Estimated by a model fitted to DFT

[estimated r²SCAN+rVV10] B-terminated aluminium diboride-type TiB2(0001) with a Cr(110) overlayer (remark: this method has passed no lab check, and failed one on pairs that react): work of separation = 5.52 J/m²